# Neural-network predictions for possibly hypothetical materials (not simulated directly)

- Ca₁₂Te₁₁S₇ (C2), (111) surface plane: ML-r2SCAN+rVV10 surface energy σ 0.47 J/m^2